Estimated by a model fitted to DFT

[ML-estimated r2SCAN+rVV10] interface between Ta (110) and Co-terminated FeSi-type CoSi (111) (remark: this method has passed no lab check, and failed one on pairs that react): W_sep = 4.5 J/m2
[ML-estimated r2SCAN+rVV10] interface between Ba (110) and γ-LiAlO2-type LiAlO2 (100) (remark: this method failed a lab check: a work of adhesion's change between two substrates): W_sep = 0.4 J/m2
[ML-estimated r2SCAN+rVV10] Ta3AlC2 (0001) (P63/mmc) on Ir3Si (101) (I4/mcm): W_sep = 6.4 J/m2
[ML-estimated r2SCAN+rVV10] R-3 SbI3(0001) on P63/mmc SrCuAs(0001): W_sep = 0.8 J/m2
[ML-estimated r2SCAN+rVV10] CoSi (100) (P213) on TaRu (110) (P4/mmm): W_sep = 4.5 J/m2
[ML-estimated r2SCAN+rVV10] C2/m Ti8Se3(20-1) on Pnma Cr3C(010): W_sep = 5.3 J/m2
[ML-estimated r2SCAN+rVV10] B6O (01-12) (R-3m) on GdTaO4 (001) (P2/c): W_sep = 2.7 J/m2
[ML-estimated r2SCAN+rVV10] PrCd (111) (Pm-3m) on RaF2 (111) (Fm-3m) (remark: this method failed a lab check: work of separation): W_sep = 0.7 J/m2
[ML-estimated r2SCAN+rVV10] interface between Ag (111) and calcite-type CaCO3 (10−14) (remark: this method failed a lab check: a work of adhesion's change between two substrates): W_sep = 0.5 J/m2
[ML-estimated r2SCAN+rVV10] PmPo (100) (Fm-3m) on NbRu (101) (P4/mmm): W_sep = 2.4 J/m2
[ML-estimated r2SCAN+rVV10] P6/mmm VB2(10-12) on P41212 Ti5Si4(101): W_sep = 4.1 J/m2
[ML-estimated r2SCAN+rVV10] Cu (111) (Fm-3m) on V (111) (Im-3m): W_sep = 3.8 J/m2
[ML-estimated r2SCAN+rVV10] Ta2Si (112) (I4/mcm) on PbSe (111) (Fm-3m) (remark: this method failed a lab check: work of separation): W_sep = 2 J/m2
[ML-estimated r2SCAN+rVV10] MnPt (001) (P4/mmm) on C (100) (Fd-3m) (remark: this method failed a lab check: work of separation): W_sep = 5.2 J/m2
[ML-estimated r2SCAN+rVV10] Ir3Ge7 (110) (Im-3m) on IrO2 (100) (P42/mnm): W_sep = 2.4 J/m2
[ML-estimated r2SCAN+rVV10] LaBr3 (10-10) (P63/m) on SiC2N4 (111) (Pn-3m): W_sep = 0.6 J/m2